Read every value below as a machine-learned estimate of what the stated method would give, not as a calculation or measurement. Some random noise has been added.

ML-estimated HSE06 predicts the pair binding strength (energy by which the neutral pair lies below its separate neutral constituents) for a pair of adjacent defects in SiGe comprising the Mg-on-Ge substitution and H at a site normally held by Ge to be 1.40 eV.
Using ML-estimated HSE06, we find that the total cluster binding energy for a monovacancy with two Mg and two Ge substituted in its first shell in silicon (remark: all defects neutral) is 5.3 eV.
For a system consisting of Ge with substitutional Pt on the Ge site sitting right next to substitutional Sn, the ML-estimated HSE06 defect binding energy (pair and separate parts all uncharged, positive means bound) is 0.3 eV.
Note on one Ni atom in an interstitial position in the first coordination shell of an interstitial N atom in SiGe, ordered as zinc blende (the real alloy is random): binding energy (neutral pair relative to its separate neutral parts, positive if bound) with ML-estimated HSE06 is 1.9 eV.
